Approximate values from a learned model for real and hypothetical materials:

Q: What does ML-r2SCAN meta-GGA give for (U,In)Ox-inserted amorphous SiO₂/HfO₂ (inserted cations: 75% U, 25% In) (remark: a learned potential made the glass; this method failed a lab check; the HfO2 is largely crystalline)?
A: The change in threshold voltage is -0.174 V.

Q: What does ML-r2SCAN+rVV10 give for Cu5Sn3SeS9 (Ibam)?
A: The predicted E_gap is 0.00 eV.

Task: estimate the ML-r2SCAN+rVV10 result for a-TaAsSe (atomic ratio Ta:As:Se = 32:24:44) (remark: a learned potential made the glass).
Answer: formation energy E_f -0.57 eV per atom

Q: What does ML-RPBE give for the (1 0 1) surface plane of LiNiSi (Pmma)?
A: The energy of hydrogen adsorption with the revised Perdew–Burke–Ernzerhof (RPBE) functional is -0.35 eV.

Task: estimate the ML-r2SCAN meta-GGA result for (C,Mg)Ox-inserted amorphous SiO₂/HfO₂ (inserted cations: 75% C, 25% Mg) (remark: a learned potential made the glass; this method failed a lab check; the HfO2 is largely crystalline).
Answer: change in threshold voltage -0.544 V

Q: What does ML-r2SCAN meta-GGA give for a neutral Si vacancy in CaSiHgSe4 (P1) (Si-rich)?
A: The E_form is 2.93 eV.

Q: What does ML-r2SCAN+U give for Ti₄MnVO₁₂ (Cmc2₁)?
A: The heat of formation is -2.93 eV per atom.

Task: estimate the ML-r2SCAN meta-GGA result for Ba₂Sn₂Zn (Immm).
Answer: predicted E_gap 0.00 eV

Q: What does ML-r2SCAN with HSE06 band edges give for a film of Zr₂Cu on InGaAs₂(001) (remark: this method failed a lab check)?
A: The Ec − EF at the interface is -0.20 eV.

Task: estimate the ML-r2SCAN meta-GGA result for AgGaSi2P4 (I-4).
Answer: shear modulus G 52 GPa

Task: estimate the ML-r2SCAN meta-GGA result for a Bi₃Ru gate electrode on Al₂O₃ (remark: a learned potential made the glass; this method failed a lab check).
Answer: eWF 4.24 eV

Q: What does ML-r2SCAN+rVV10 give for Rh(001) on HfGeO4(001) (scheelite structure) (remark: this method failed a lab check)?
A: The interfacial work of separation is 1.56 J/m^2.

Q: What does ML-r2SCAN meta-GGA give for Ca₃MnC (Pmmm)?
A: The heat of formation is 0.00 eV per atom.

Q: What does ML-HSE06 hybrid DFT give for Sr₂OF₂ (P-3m1)?
A: The predicted E_gap is 5.57 eV.

Task: estimate the ML-r2SCAN+rVV10 result for Ho(10-10) (P6₃/mmc) grown on LaN(100) (Fm-3m), coincidence cell 2 (remark: this method failed a lab check).
Answer: interfacial work of separation 1.85 J/m^2

Q: What does ML-r2SCAN and r2SCAN+rVV10 give for SbTeI (P312)?
A: The static k value is 38.7.